Surrogate-model predictions

Within estimated r²SCAN+rVV10, a film of CsCl-type HoHg(110) on cubic HfO2(111) (remark: this method failed a lab check: work of separation) is found to have an ideal work of separation of 1.53 J/m^2. a film of WC-type ZrTe(10-10) on hexagonal BeO(10-10) was studied in estimated r²SCAN+rVV10 (remark: this method failed a lab check: work of separation), where its ideal work of separation equals 0.32 J/m^2. Within estimated r²SCAN+rVV10, a film of tetragonal YPO4(110) on cubic KZnF3(110) is found to have an ideal work of separation of 0.82 J/m^2. Within estimated r²SCAN+rVV10, a film of cubic NbO(100) on cubic PdCu3(100) is found to have an ideal work of separation of 3.51 J/m^2. a film of cubic YH2(110) on olivine-type Ca2GeO4(010) was studied in estimated r²SCAN+rVV10 (remark: this method failed a lab check: work of separation), where its ideal work of separation equals 1.49 J/m^2. a film of hexagonal K3P(10-10) on hexagonal WSe2(0001) was studied in estimated r²SCAN+rVV10, where its ideal work of separation equals 0.35 J/m^2. Within estimated r²SCAN+rVV10, I4/mmm NbGa3(101) on I4/mmm WSi2(110) is found to have an ideal work of separation of 3.25 J/m^2. a film of β′-NbRu(110) on hexagonal NiSb(10-10) was studied in estimated r²SCAN+rVV10, where its ideal work of separation equals 2.59 J/m^2. a film of β-Ta2N(0001) on orthorhombic Mo2C(010) was studied in estimated r²SCAN+rVV10, where its ideal work of separation equals 5.69 J/m^2. Within estimated r²SCAN+rVV10, a film of A15 Nb3Au(100) on C15 HfMo2(100) is found to have an ideal work of separation of 5.6 J/m^2. a film of cubic KMgF3(100) on cubic CaSe(100) was studied in estimated r²SCAN+rVV10, where its ideal work of separation equals 0.49 J/m^2. a film of TaN(11-20) [P-62m] on rhombohedral Ca2AsI(10-14) was studied in estimated r²SCAN+rVV10 (remark: this method failed a lab check: work of separation), where its ideal work of separation equals 0.99 J/m^2. Within estimated r²SCAN+rVV10, a film of cubic Li2S(110) on tetragonal AgAuF4(110) is found to have an ideal work of separation of 0.91 J/m^2. a film of M'-GdTaO4(010) on orthorhombic ZrGeTe4(010) was studied in estimated r²SCAN+rVV10, where its ideal work of separation equals 0.25 J/m^2. a film of cubic TaC(100) on cubic Pd3Sn(110) was studied in estimated r²SCAN+rVV10, where its ideal work of separation equals 2.58 J/m^2. a film of hexagonal Co(10-11) on cubic ScAl3(111) was studied in estimated r²SCAN+rVV10, where its ideal work of separation equals 3.62 J/m^2. a film of δ-NbN(100) on rhombohedral RbNdS2(10-11) was studied in estimated r²SCAN+rVV10 (remark: this method failed a lab check: work of separation), where its ideal work of separation equals 0.47 J/m^2. the Cd(0001)–ZrO2(210) (polar orthorhombic hafnia structure) interface was studied in estimated r²SCAN+rVV10 (remark: this method failed a lab check: a work of adhesion's change between two substrates), where its ideal work of separation equals 0.66 J/m^2. a film of hexagonal Y5Ge3(10-10) on orthorhombic VB(111) was studied in estimated r²SCAN+rVV10, where its ideal work of separation equals 3.11 J/m^2. a film of tetragonal TiGa3(001) on wurtzite CuI(10-10) was studied in estimated r²SCAN+rVV10 (remark: this method failed a lab check: work of separation), where its ideal work of separation equals 1.12 J/m^2. Within estimated r²SCAN+rVV10, a film of rock-salt ThP(100) on fcc Pd(100) is found to have an ideal work of separation of 3.66 J/m^2. Within estimated r²SCAN+rVV10, the Re(0001)–Li2CO3(001) (zabuyelite structure) interface (remark: this method failed a lab check: a work of adhesion's change between two substrates) is found to have an ideal work of separation of 0.42 J/m^2. I41/amd YPO4(100) on P42/nmc HfO2(101) was studied in estimated r²SCAN+rVV10, where its ideal work of separation equals 1.71 J/m^2. P63/mmc Cd(10-11) on P6/mmm BaAg5(11-21) was studied in estimated r²SCAN+rVV10, where its ideal work of separation equals 1.73 J/m^2.